Estimated by a model fitted to DFT

We ran estimated HSE06 on C at an interstitial site directly beside a single As atom replacing Hf in polar orthorhombic HfO2 and found that its pair binding energy (As_Hf(-3) + C_i(-2) → As_Hf–C_i(-5)) is 0.49 eV.
When Sc at a site normally held by Ce directly beside Mo at a site normally held by Ce in fluorite CeO2 is calculated with estimated HSE06, the defect-pair binding energy for Mo_Ce(+2) + Sc_Ce(+1) → Mo_Ce–Sc_Ce(+3) is 0.33 eV.
When substitutional arsenic on the silicon sublattice paired with substitutional antimony on the silicon sublattice in 4H-SiC is calculated with ML-predicted HSE06, the binding energy (attraction positive) for As_Si(+1) + Sb_Si(+1) → As_Si–Sb_Si(+2) is -0.46 eV.
We ran ML-HSE06 on the nearest-neighbour pair of the Sr_Hf substitutional defect and As substituting for Hf in Hf0.5Zr0.5O2 in hafnia's polar orthorhombic form, with Hf and Zr in alternate (001) planes and found that its binding energy of the complex formed via As_Hf(+1) + Sr_Hf(0) → As_Hf–Sr_Hf(+1) is 0.92 eV.
We ran ML-HSE06 on an extra, interstitial Li atom beside substitutional Sr on the Zr sublattice in m-ZrO2 and found that its binding energy of the -1 complex is 0.59 eV.
When the 1NN complex of the Fe_Ga substitutional defect with Fe on the Ga sublattice in β-Ga2O3 is calculated with ML-estimated HSE06, the neutral binding energy is 0.1 eV.
When a nearest-neighbor pair of a H_i interstitial and La in place of one Al atom in wurtzite AlN is calculated with ML-HSE06, the reaction energy gain for La_Al(0) + H_i(+1) → La_Al–H_i(+1) is 0.87 eV.
We ran surrogate HSE06 on a nearest-neighbor pair of Si on the Se site and La at a W site in 2H-WSe2 (space group P63/mmc) and found that its binding energy with the Fermi level at mid-gap is 0.43 eV.
When the Cu_Al-V_O complex in α-Al2O3 is calculated with estimated HSE06, the binding energy for Cu_Al(-1) + v_O(+2) → Cu_Al–v_O(+1) is 1.94 eV.
When the nearest-neighbour pair of one Zn atom in place of a host Si atom and the Mg-on-Si substitution in silicon is calculated with ML-predicted HSE06, the equilibrium binding energy at the valence band's top is 1.81 eV.
When a single Co interstitial paired with Ca substituting for Ga at nearest-neighbour distance in wurtzite GaN is calculated with estimated HSE06, the binding energy of the +1 complex is 1.39 eV.
When Be on Ca's site next to interstitial vanadium (V, which isn't a vacancy) in CaF2 (space group Fm-3m) is calculated with ML-predicted HSE06 hybrid DFT, the pairing energy (isolated defects minus complex) for neutral pair from neutral constituents is 1.68 eV.
When the P_S substitutional defect as a nearest neighbour of an interstitial Co atom in molybdenite (MoS2) (space group P63/mmc) is calculated with ML-predicted HSE06, the binding energy of the 0 complex is 0.64 eV.
When a nearest-neighbor pair of tin on the carbon site and silicon substituting for carbon in diamond (C) is calculated with surrogate HSE06, the binding energy for all-neutral constituents is -3.18 eV.
When a single Fe atom replacing Ti as a nearest neighbour of the S_O substitutional defect in tetragonal SrTiO3 is calculated with ML-HSE06, the binding energy (attraction positive) for Fe_Ti(-1) + S_O(+4) → Fe_Ti–S_O(+3) is 0.66 eV.
When In on the Ge sublattice and Hf on the Ge sublattice side by side in rutile GeO2 is calculated with estimated HSE06, the binding energy in the neutral charge state is 0.1 eV.